All values below are estimates from a machine-learned model of what the named method would give, not calculations or measurements. Some random noise has been added.

Estimated interface segregation energy for Sb at a site normally held by Si at the interface of Si(001) with an overlayer of Co (remark: an idealized interface) (ML-estimated r2SCAN): -0.95 eV.
We consider an interstitial Fe atom at the Si(110) face beneath a layer of IrSi (remark: an idealized interface), for which the ML-estimated r2SCAN energy of segregation (dopant at the optimal interface site minus dopant in the semiconductor) is about -2.4 eV.
Density functional theory with ML-estimated r2SCAN puts the interfacial dopant segregation energy for the Sr/Si(001) interface with Co at an interstitial site (remark: an idealized interface) at -1.1 eV.
Our ML-estimated r2SCAN estimate of the segregation energy (negative when the best interface site is more stable than a site inside the semiconductor) for the C_Si substitutional defect at the interface between ErSi and SiGe(001) (remark: an idealized interface) is about -1.3 eV.
Entry for Ga on a host lattice site at the interface of Si(110) with an overlayer of Y2Au (remark: an idealized interface): ML-estimated r2SCAN best-site segregation energy (interface minus semiconductor interior) = -0.8 eV.
We report the ML-estimated r2SCAN solute segregation energy (energy with the dopant at its preferred interface site less that with it in the semiconductor) for interstitial Au sitting between the ZrGe2 film and the Ge(111) surface (remark: an idealized interface) as -2.7 eV.
Turning to the Nb5Si3/Ge(001) interface with the Mg_Ge substitutional defect (remark: an idealized interface), the ML-estimated r2SCAN bulk-to-interface transfer energy (dopant energy at the best interface site minus that in the semiconductor) amounts to -1.7 eV.
The value we adopt for the ML-estimated r2SCAN segregation energy (energy change on moving the dopant from inside the semiconductor to its most stable interface site) of substitutional C at an interface site in the Na (bcc)/Si(001) stack (remark: an idealized interface) is -0.03 eV.
This section concerns the Ti3Pd5/Si(110) interface with S on the Si sublattice (remark: an idealized interface), whose bulk-to-interface transfer energy (dopant energy at the best interface site minus that in the semiconductor) in ML-estimated r2SCAN is -1.8 eV.
Estimated energy of segregation (dopant at the optimal interface site minus dopant in the semiconductor) for the Pd_i defect at the boundary between Si(111) and a film of Sn (remark: an idealized interface) (ML-estimated r2SCAN): -1.7 eV.
ML-estimated r2SCAN puts the segregation energy (dopant energy at the best interface site minus that inside the semiconductor) for a single F interstitial at the interface of PtAl2 on Ge(001) (remark: an idealized interface) at -0.8 eV.
Q: What is the ML-estimated r2SCAN interfacial segregation energy (energy at the preferred interface site, taking the semiconductor interior as zero) for interstitial Ni located at the Si(001)/Cd (hcp) boundary (remark: an idealized interface)? A: -0.84 eV.
ML-estimated r2SCAN puts the minimum segregation energy (interface minus semiconductor interior, at the most favourable site) for the Hf3Ge2/Ge(110) heterointerface hosting Te on the Ge sublattice (remark: an idealized interface) at -2.5 eV.
The predicted dopant segregation energy (best interface site relative to the semiconductor interior, negative if the interface is preferred) for an extra Pt atom between lattice sites at the Sb (arsenic type)/Si(110) interface (remark: an idealized interface), using ML-estimated r2SCAN, is about -1.10 eV.
